formula, symmetry, system, method, remark, (0/−) acceptor level below the conduction band [eV]
copper zinc aluminum sulfide (CuZn2AlS4), I-42m, substitutional Co impurity at the Zn site, ML-r2SCAN with HSE06 band edges, further charges may be stable, 0.62